# Estimates from a network trained on simulations for real and hypothetical materials (not first-principles results)

Task: estimate the ML-r2SCAN result for triclinic Zr$_{4}$ScUTi$_{4}$S$_{16}$ (space group P1, triclinic).
Answer: K$_{0}$ 62 GPa